Calculated results with some random noise added

{"compound": "diamond", "system": "substitutional Be on the C site with substitutional Be on the C site as its nearest neighbour", "method": "approximate HSE06", "E(-1/-2) − E_VBM [eV]": 2.04}
{"compound": "quartz-type GeO2", "system": "P-on-Ge substitution next to Y on the Ge sublattice", "method": "approximate HSE06", "energy of the +1/0 transition above the valence band top [eV]": 0.91}